Ag₃Ir/amorphous HfSiO₄ stack by ML-r²SCAN (remark: a learned potential made the glass) -> unrelaxed work of separation 0.37 J m-2
Sr3CdOSb2 (space group P4/mmm), neutral Sb vacancy, Sb-rich by ML-r²SCAN -> E_f 2.55 eV